Rough figures, taken from calculations and perturbed at random

| formula | case | method | remark | complex binding energy for total charge +4 [eV] |
|---|---|---|---|---|
| monoclinic HfO2 | Sn at a site normally held by Hf adjacent to S substituting for O | approximate HSE06 | a level of S_O–Sn_Hf may be missing | 0.37 |